Learned estimates of DFT results for possibly hypothetical materials

At the ML-r2SCAN+rVV10 with HSE06 band edges level, an I4/mmm CaO<sub>2</sub> (001)/Pm-3m BaSnO<sub>3</sub> (110) junction shows a valence offset (film less substrate) of 1.10 eV.

At the ML-r2SCAN level, Y<sub>3</sub>Ge<sub>4</sub> (space group Cmcm, No. 63) shows a shear modulus of 52 GPa.

According to ML-r2SCAN+rVV10, amorphous Si<sub>0.62</sub>Hf<sub>0.26</sub>Al<sub>0.12</sub>O<sub>x</sub> (remark: a learned potential made the glass) has a density of 3.97 g/cm³.

According to ML-r2SCAN+rVV10, P63/mmc Ti3Al(0001) on R-3c Al2O3(01-12) (remark: this method failed a lab check) has a work of separation of 2.16 J/m².

According to ML-r2SCAN, CuMg<sub>2</sub>InSe<sub>4</sub> (space group Pmn2<sub>1</sub>, No. 31) has an electronic permittivity by r2SCAN of 6.19.

According to ML-r2SCAN+rVV10, P2<sub>1</sub>3 RuSi (110) with a P6<sub>3</sub>mc InN (11-20) overlayer (remark: this method failed a lab check) has a work of separation of 2.73 J/m².

At the ML-r2SCAN level, SrPbSi<sub>2</sub>O<sub>6</sub> (space group Cmcm, No. 63) shows a static permittivity of 10.4.

At the ML-r2SCAN+rVV10 level, the TiS<sub>2</sub>/1L WSe<sub>2</sub> contact shows a unrelaxed work of separation of 0.31 J/m².

At the ML-r2SCAN level, C<sub>23</sub>H<sub>27</sub>N<sub>3</sub>O<sub>3</sub>S (space group P1, No. 1) (temperature: 300) shows a mean lattice thermal conductivity with one isotope of each element at 300 K by the Boltzmann equation in r2SCAN of 1.30 W/(m K).

According to ML-r2SCAN, a neutral N vacancy (VN) in Sc<sub>4</sub>Si<sub>3</sub>N<sub>7</sub> (space group R-3, No. 148) (N-rich) has a defect formation energy of 4.07 eV.

At the ML-r2SCAN+rVV10 level, RbLa(CO3)2 (space group C2/c) shows an energy of formation of -2.34 eV/atom.

At the ML-r2SCAN level, Mg2FeNiGe2 (space group Ibam) shows a predicted band gap of 0.00 eV.

According to an ML model of the study of adsorption in HSE06 (starting from r2SCAN's structures), the (100) Ni<sub>2</sub>TiAg<sub>3</sub> surface (space group Pn-3m, No. 224) has an adsorption energy of H by HSE06 of -0.44 eV.

At the ML-r2SCAN+rVV10 level, Pnma SrHfO<sub>3</sub> (010) with a P6/mmm TaB<sub>2</sub> (10-12) overlayer (remark: this method failed a lab check) shows a work of separation of 2.27 J/m².

According to ML-PBEsol with spin–orbit coupling, ThSbSe (space group I4/mmm) has a phonon-limited resistivity at 300 K of 26.8 μΩ cm.

At the ML-HSE06 with spin–orbit coupling level, the In<sub>0.9375</sub>Ga<sub>0.0625</sub>As/Zn<sub>0.375</sub>Mg<sub>0.625</sub>Se<sub>0.875</sub>Te<sub>0.125</sub> interface, (001) orientation, at the in-plane lattice constant of Zn<sub>0.25</sub>Cd<sub>0.75</sub>Se (remark: this method failed a lab check) shows a hole barrier from the first layer into the second of 1.12 eV.

According to ML-HSE06, an O vacancy (VO) in Be<sub>4</sub>AlNbO<sub>8</sub> (space group P2<sub>1</sub>/c, No. 14) (remark: further charges may be stable) has a transition level above valence band (+1/0) of 4.00 eV.

At the ML-r2SCAN level, BaAgZnF7 (space group P21/c) shows an electronic permittivity by r2SCAN of 3.34.

According to ML-r2SCAN+rVV10 with HSE06 band edges, I4/mmm Bi2O2Se(103) on Pmc21 AlInN2(100) [wurtzite (11-20)] has a valence offset (film less substrate) of 0.52 eV.

According to ML-r2SCAN, SrNbAsO<sub>6</sub> (space group P312, No. 149) has a bulk modulus of 110 GPa.

At the ML-r2SCAN level, PrTc<sub>2</sub> (space group P6<sub>3</sub>/mmc, No. 194) shows a plasma energy in r2SCAN of 3.81 eV.

At the ML-r2SCAN with HSE06's shift level, amorphous La44Si42Te10B4 oxynitride with 20% N (remark: a learned potential made the glass; this method failed a lab check) shows a predicted Tauc gap of 4.15 eV.

At the ML-HSE06 level, Pt on Ca's site in CaAl4O7 (space group C2/c) (remark: further charges may be stable) shows a transition level above valence band (0/-1) of 4.70 eV.

At the ML-r2SCAN+rVV10 with HSE06 band edges level, a Cu vacancy (VCu) in Cu<sub>2</sub>MnGeTe<sub>4</sub> (space group I-4, No. 82) (remark: further charges may be stable) shows a transition level above valence band (0/-1) of 0.04 eV.

At the ML-r2SCAN+rVV10 level, RbKCdSn (space group Amm2, No. 38) (at 300 K) shows an isotopically pure lattice thermal conductivity of 0.65 W/(m K).

At the ML-r2SCAN level, PdSi on diamond(110) shows an interface energy of 3.92 J/m².

At the ML-r2SCAN+rVV10 with HSE06 band edges level, P42/mnm MoO2(100) on I41/amd In2S3(001) (remark: this method failed a lab check) shows an electron barrier of 0.64 eV.

At the ML-r2SCAN level, the (01-11) surface of Sr2(SiN2)F2 (space group P-3m1) shows an ionization energy of 3.32 eV.

According to ML-r2SCAN, the (110) CaAl<sub>2</sub>O<sub>4</sub> surface (space group Pna2<sub>1</sub>, No. 33) has an ionization energy of 5.72 eV.

According to ML-r2SCAN, NdLa<sub>3</sub>Ti<sub>4</sub>O<sub>14</sub> (space group R-3m, No. 166) (remark: 4f levels left out) has a predicted band gap of 3.33 eV.

According to ML-r2SCAN+rVV10, TaNb<sub>3</sub>V<sub>4</sub>O<sub>20</sub> (space group Pm, No. 6) has a mean electron mass of 0.89 m_e.

At the ML-r2SCAN+rVV10 level, Ba3RaAl8O16 (space group I-43m) shows a shear modulus of 41.6 GPa.